# A fitted model's guesses (not simulated directly)

1. Zn2MnO4 (P4322), at 300 K: ML-r²SCAN+U isotopically pure lattice thermal conductivity 12.0 W/m·K
2. orthorhombic C4MgMn3O17V2 (No. 65), at 300 K: ML-DFT (r2SCAN) isotopically pure lattice thermal conductivity 5.0 W/m·K
3. orthorhombic MgCd2ZnSb4 (magnesium cadmium zinc antimonide) (No. 24): ML-DFT (r2SCAN) average lattice thermal conductivity κ_L at room temperature without isotope scattering (Boltzmann transport equation, r2SCAN) 1.87 W/m·K
4. monoclinic Bi2S2Se (No. 11), at 300 K: ML-r²SCAN+rVV10 isotopically pure lattice thermal conductivity 0.96 W/m·K
5. cubic Sr4Bi6O19 (strontium bismuth oxide) (No. 197), at 300 K: ML-DFT (r2SCAN) isotopically pure lattice thermal conductivity 1.38 W/m·K
6. orthorhombic Ca2ZnHfS5 (calcium zinc hafnium sulfide) (No. 36), at 300 K: ML-r²SCAN+rVV10 isotopically pure lattice thermal conductivity 1.71 W/m·K
7. tetragonal MgBaSe2 (magnesium barium selenide) (No. 115): ML-r²SCAN+rVV10 average lattice thermal conductivity κ_L at room temperature without isotope scattering (Boltzmann transport equation, r2SCAN) 3.7 W/m·K
8. CsSn2Nb3O10 (Pmc21), at 300 K: ML-DFT (r2SCAN) isotopically pure lattice thermal conductivity 1.65 W/m·K
9. Y6SO12 (R-3), at 300 K: ML-DFT (r2SCAN) isotopically pure lattice thermal conductivity 5.2 W/m·K
10. LiCa2Al2(PO4)2(OH)F4·2H2O (P21/m), at 300 K: ML-DFT (r2SCAN) isotopically pure lattice thermal conductivity 3.17 W/m·K
11. monoclinic Ag2GeIn2O6 (No. 12), at 300 K: ML-DFT (r2SCAN) isotopically pure lattice thermal conductivity 9.9 W/m·K
12. Bi2Au10SeS7 (P-1), at 300 K: ML-DFT (r2SCAN) isotopically pure lattice thermal conductivity 0.76 W/m·K